Crystal; Symmetry; Functional; n(0)
C18H18N2S2; Cc; ML-r2SCAN+rVV10 shifted to the HSE06 gap; 1.84
C14H15Br2NO; P-1; ML-r2SCAN shifted to the HSE06 gap; 1.76
YGa5O9; P21/c; ML-r2SCAN shifted to the HSE06 gap; 1.88
LuGaO3; Pnma; ML-r2SCAN shifted to the HSE06 gap; 1.97